# ML estimates (not calculations)

| Formula | Theory | Remark | Result |
|---|---|---|---|
| SiGe (Ge fraction 0.21875)–InGaP (In fraction 0.625) heterointerface, strained to GaAs (001) | ML-HSE06 + SOC | this method failed a lab check | E_c(In0.625Ga0.375P) - E_c(Si0.78125Ge0.21875) 0.48 eV |
| InGaAs (In fraction 0.375)–AlAsP (P fraction 0.4375) heterointerface, strained to GaAs0.8125P0.1875 (001) | ML-HSE06 + SOC | this method failed a lab check | E_c(AlAs0.5625P0.4375) - E_c(In0.375Ga0.625As) 0.20 eV |
| CdS0.75Te0.25/In0.1875Al0.75Ga0.0625As0.625Sb0.375 on In0.5625Al0.4375As(001) | ML-HSE06 + SOC | this method failed a lab check | E_c(In0.1875Al0.75Ga0.0625As0.625Sb0.375) - E_c(CdS0.75Te0.25) 1.02 eV |
| SiGe (Ge fraction 0.53125)–SiGe (Ge fraction 0.8125) heterointerface, strained to Si0.75Ge0.25 (001) | ML-HSE06 + SOC | this method failed a lab check | E_c(Si0.1875Ge0.8125) - E_c(Si0.46875Ge0.53125) 0.11 eV |
| InP–In0.125Ga0.875As0.3125Sb0.6875 heterointerface, strained to InAs (001) | ML-HSE06 + SOC | this method failed a lab check | E_c(In0.125Ga0.875As0.3125Sb0.6875) - E_c(InP) 0.08 eV |
| In0.75Al0.1875Ga0.0625As0.75Sb0.25/InAs0.375P0.625 on GaSb(001) | ML-HSE06 + SOC | this method failed a lab check | E_c(InAs0.375P0.625) - E_c(In0.75Al0.1875Ga0.0625As0.75Sb0.25) -0.01 eV |
| ZnCdSe (Zn fraction 0.3125)–SiGe (Ge fraction 0.03125) heterointerface, strained to InP (001) | ML-HSE06 + SOC | this method failed a lab check | E_c(Si0.96875Ge0.03125) - E_c(Zn0.3125Cd0.6875Se) -0.19 eV |
| InAlAs (In fraction 0.75)–In0.0625Al0.9375As0.125Sb0.875 heterointerface, strained to GaSb (001) | ML-HSE06 + SOC | this method failed a lab check | E_c(In0.0625Al0.9375As0.125Sb0.875) - E_c(In0.75Al0.25As) 1.08 eV |
| In0.25Ga0.75As0.5Sb0.5–InAlAs (In fraction 0.5) heterointerface, strained to InP (001) | ML-HSE06 + SOC | this method failed a lab check | E_c(In0.5Al0.5As) - E_c(In0.25Ga0.75As0.5Sb0.5) 0.14 eV |
| In0.5Ga0.5As0.4375P0.5625/In0.8125Al0.1875P on GaAs(001) | ML-HSE06 + SOC | this method failed a lab check | E_c(In0.8125Al0.1875P) - E_c(In0.5Ga0.5As0.4375P0.5625) 0.18 eV |
| InAlAs (In fraction 0.625)–In0.0625Ga0.9375As0.3125Sb0.6875 heterointerface, strained to InP (110) | ML-HSE06 + SOC | this method failed a lab check | E_c(In0.0625Ga0.9375As0.3125Sb0.6875) - E_c(In0.625Al0.375As) 0.22 eV |
| InN0.125P0.875–AlGaSb (Al fraction 0.0625) heterointerface, strained to AlAs0.3125Sb0.6875 (001) | ML-HSE06 + SOC | this method failed a lab check | E_c(Al0.0625Ga0.9375Sb) - E_c(InN0.125P0.875) 0.60 eV |
| In0.75Ga0.25As0.75P0.25–AlSb heterointerface, strained to GaAs0.0625Sb0.9375 (001) | ML-HSE06 + SOC | this method failed a lab check | E_c(AlSb) - E_c(In0.75Ga0.25As0.75P0.25) 1.23 eV |
| Al0.25Ga0.75As0.75P0.25–GaAsP (P fraction 0.0625) heterointerface, strained to GaAs (001) | ML-HSE06 + SOC | this method failed a lab check | E_c(GaAs0.9375P0.0625) - E_c(Al0.25Ga0.75As0.75P0.25) -0.26 eV |
| In0.75Ga0.25As0.8125Sb0.1875–In0.625Al0.375As0.75Sb0.25 heterointerface, strained to ZnTe (001) | ML-HSE06 + SOC | this method failed a lab check | E_c(In0.625Al0.375As0.75Sb0.25) - E_c(In0.75Ga0.25As0.8125Sb0.1875) 0.48 eV |
| Zn0.25Cd0.75Se0.3125Te0.6875–Zn0.125Mg0.875S0.0625Te0.9375 heterointerface, strained to Hg0.375Cd0.625Te (001) | ML-HSE06 + SOC | this method failed a lab check | E_c(Zn0.125Mg0.875S0.0625Te0.9375) - E_c(Zn0.25Cd0.75Se0.3125Te0.6875) 1.04 eV |
| AlGaN (Al fraction 0.25)–ZnO heterointerface, strained to Cd0.25Zn0.75O (0001) | ML-HSE06 + SOC | this method failed a lab check | E_c(ZnO) - E_c(Al0.25Ga0.75N) -0.56 eV |
| InGaN (In fraction 0.125)–AlGaN (Al fraction 0.1875) heterointerface, strained to ZnO (10−10) | ML-HSE06 + SOC | this method failed a lab check | E_c(Al0.1875Ga0.8125N) - E_c(In0.125Ga0.875N) 0.46 eV |
| In0.3125Al0.6875P/GaAs0.8125P0.1875 on InP(110) | ML-HSE06 + SOC | this method failed a lab check | E_c(GaAs0.8125P0.1875) - E_c(In0.3125Al0.6875P) -0.44 eV |
| GaAsSb (Sb fraction 0.375)–Al0.75Ga0.25As0.625Sb0.375 heterointerface, strained to GaAs (001) | ML-HSE06 + SOC | this method failed a lab check | E_c(Al0.75Ga0.25As0.625Sb0.375) - E_c(GaAs0.625Sb0.375) 0.03 eV |
| SiGe (Ge fraction 0.75)–SiSn (Sn fraction 0.125) heterointerface, strained to Si0.375Ge0.625 (001) | ML-HSE06 + SOC | this method failed a lab check | E_c(Si0.875Sn0.125) - E_c(Si0.25Ge0.75) -0.38 eV |
| HgCdS (Hg fraction 0.4375)–GaAsSb (Sb fraction 0.5625) heterointerface, strained to GaAs0.1875Sb0.8125 (001) | ML-HSE06 + SOC | this method failed a lab check | E_c(GaAs0.4375Sb0.5625) - E_c(Hg0.4375Cd0.5625S) 0.63 eV |
| GaAs–GaSb heterointerface, strained to GaAs (110) | ML-HSE06 + SOC | this method failed a lab check | E_c(GaSb) - E_c(GaAs) 0.02 eV |
| Al0.9375Ga0.0625As0.3125P0.6875/In0.5Al0.5As on AlSb(001) | ML-HSE06 + SOC | this method failed a lab check | E_c(In0.5Al0.5As) - E_c(Al0.9375Ga0.0625As0.3125P0.6875) 0.11 eV |